Machine-learning estimates, not calculations

Calculations on the Ni(001)–B-terminated NbB<sub>2</sub>(0001) interface with surrogate r²SCAN+rVV10 (remark: this method has passed no lab check, and failed one on pairs that react) yield an interface separation energy of 5 J m⁻².
With surrogate r²SCAN+rVV10, we obtain for a film of AuBr(001) on Ca<sub>4</sub>Bi<sub>2</sub>O(001) a work of separation per unit area of 0.3 J m⁻².
Calculations on P63/mmc Tl(10-10) on Pnma IrSi(011) with surrogate r²SCAN+rVV10 yield a work of separation per unit area of 1.7 J m⁻².
With surrogate r²SCAN+rVV10, we obtain for Pnma IrGe(011) on R-3m Bi2Se3(0001) (remark: this method failed a lab check: work of separation) a work of separation per unit area of 0.6 J m⁻².